# A fitted model's guesses for possibly hypothetical materials (not simulated directly)

Q: What does ML-HSEsol give for ReOsGaIn2Si in C2 (remark: without LO-TO splitting)?
A: The highest zone-center phonon is 423 cm-1.

Task: estimate the ML-r2SCAN result for Zn2SnWN4 in I-4, No. 82 (remark: without LO-TO splitting).
Answer: highest zone-center phonon 843 cm-1